ML estimates

ML-r²SCAN run on In1 Rh2 Si5 [Immm] finished: ΔE_f = -0.27 eV/atom
ML-r²SCAN run on Mn1 O4 Sr1 [Pnma] finished: ΔE_f = -2.12 eV/atom